Approximate values from a learned model for materials that may not exist (not first-principles results).

According to ML-r2SCAN+rVV10, two-layer Sr3La2O5Br2 (remark: this method failed a lab check) has a work of separation of 0.36 J/m^2.
According to ML-r2SCAN+rVV10, CaSO4(010) [Cmcm] with a HfO2(11-1) [P21/c] overlayer, fit 4 (remark: this method failed a lab check) has a work of separation of 0.8 J/m^2.
According to ML-r2SCAN, N4 Sr3 W1 (space group C2/c) has an εs of 12.
According to ML-r2SCAN, Cd1 Ga2 Se1 Te3 (space group P1) has an average electron effective mass of 0.18 m0.
At the ML-r2SCANh level, Cu3 S3 Sb1 (space group P21/c) shows an εs of 13.
At the ML-r2SCAN and r2SCAN+rVV10 level, Ag2 Mg1 Se4 Sn1 (space group I-42m) shows an optical dielectric constant of 7.6.
At the ML-r2SCAN level, Ga5 Ru3 Sm2 (space group Ibam) shows a rigidity modulus of 55 GPa.
According to ML-r2SCAN, Pb-doped Rh at 550 K has a grain boundary segregation free energy of -0.9 eV.
At the ML-r2SCAN level, Ba5 Pd5 Si4 (space group I-4) shows an estimated band gap Eg of 0.0 eV.
At the ML-r2SCAN level, a neutral platinum vacancy in Pd5 Pt3 (space group Pbam) (Pt-rich regime) shows a formation enthalpy of 1.0 eV.
At the ML-r2SCAN with hybrid band edges level, a Ba0.9Lu0.1O1.05/GaN stack (remark: a learned potential made the glass; this method failed a lab check) shows an electron injection barrier of 0.8 eV.
According to ML-r2SCAN, the (310) facet of Hf3N4 (hafnium(IV) nitride) (space group I-43d) has a surface energy σ of 2.2 J/m^2.
According to ML-r2SCAN+rVV10, non-crystalline Sn–In–Hf–O (24.78 at.% Sn, 9.42 at.% In, 0.7 at.% Hf and 65.1 at.% O) (remark: a learned potential made the glass) has a formation energy relative to the pure elements of -1.8 eV/atom.
At the ML-r2SCAN+rVV10 with HSE06 band edges level, monolayer SnS2 on Ca2N (remark: this method failed a lab check) shows an electron Schottky barrier of 0.1 eV.
At the ML-r2SCAN level, Si1 Ta1(20-21) (space group P63/mmc) shows a WF of 4.4 eV.
According to ML-r2SCAN+rVV10, Ba(110)/CaWO4(001) (scheelite structure) (remark: this method failed a lab check) has a work of separation of 0.9 J/m^2.
According to ML-r2SCAN+rVV10, B1 Mo1 Te3(0001) (space group P-3m1) has a surface energy σ of 0.2 J/m^2.
At the ML-r2SCAN level, C10H7ClN2O2 (space group P-1) (calculated at 300 K) shows a lattice thermal conductivity κl in the absence of isotopic disorder of 1.7 W/(m·K).
According to an ML model of a dielectric-dependent hybrid+SOC, β-Al0.25In0.25Ga1.5O3/β-(Al0.375Ga0.625)2O3 grown on β-Al0.5Ga1.5O3(010) (remark: this method failed a lab check) has a VBM of β-Al0.25In0.25Ga1.5O3 relative to β-Al0.75Ga1.25O3 of 0.0 eV.
According to ML-r2SCAN+rVV10, LiSrCeS3 (space group Pnma) (at 300 K) has a lattice thermal conductivity κl in the absence of isotopic disorder of 2.7 W/(m·K).
At the ML-r2SCAN+rVV10 level, Al4C3(0001) [R-3m] with a Co2FeAl(110) [Fm-3m] overlayer (remark: this method failed a lab check) shows a work of separation of 1.7 J/m^2.
According to ML-r2SCAN, F1 La3 O4 (space group Cmcm) has an average electron effective mass of 0.7 m0.
According to ML-r2SCAN, Ge1 Hf5 Sn3(101) (space group Pmc21) has a WF of 4.1 eV.
At the ML-r2SCAN+U level, Cu2 Li3 O6 W1 (space group C2/m) shows an estimated band gap Eg of 0.3 eV.